{"formula": "Ca5Sn2Sb", "sg": "I4/mcm", "xc": "ML-r²SCAN", "B/G": 1.34}
{"formula": "ScRhZnAl", "sg": "F-43m", "xc": "ML-r²SCAN", "B/G": 2.99}
{"formula": "Mn6SnTe3O4", "sg": "Pna21", "xc": "ML-r2SCAN+rVV10", "B/G": 2.86}
{"formula": "AgIn12Bi3", "sg": "P-62m", "xc": "ML-r²SCAN", "B/G": 6.85}
{"formula": "La6Pr4GeIr2O2", "sg": "P4/mbm", "xc": "ML-r²SCAN", "B/G": 2.18}
{"formula": "Sr4SiSn2Se9", "sg": "C2/m", "xc": "ML-r2SCAN+rVV10", "B/G": 1.90}
{"formula": "Ru4Zr3Y2", "sg": "P4/mmm", "xc": "ML-r²SCAN", "B/G": 2.11}
{"formula": "La2MgNi3Si4", "sg": "P-4m2", "xc": "ML-r²SCAN", "B/G": 1.66}
{"formula": "Tm4Au2Sn", "sg": "R-3m", "xc": "ML-r²SCAN", "B/G": 2.68}
{"formula": "Y20Mg3InCu16", "sg": "P42/mmc", "xc": "ML-r²SCAN", "B/G": 2.03}
{"formula": "C11H15BF2", "sg": "P-1", "xc": "ML-r2SCAN+rVV10", "B/G": 2.23}
{"formula": "AuSn5Sb4", "sg": "I4/mmm", "xc": "ML-r2SCAN+rVV10", "B/G": 2.51}
{"formula": "SrScRhS4", "sg": "P-1", "xc": "ML-r2SCAN+rVV10", "B/G": 1.87}
{"formula": "CaMgCuSnRh", "sg": "P-4m2", "xc": "ML-r²SCAN", "B/G": 3.17}
{"formula": "AlY2Zn3", "sg": "P4/mmm", "xc": "ML-r²SCAN", "B/G": 1.72}
{"formula": "Eu5Nb2O12", "sg": "C2/m", "xc": "ML-r²SCAN", "B/G": 2.28}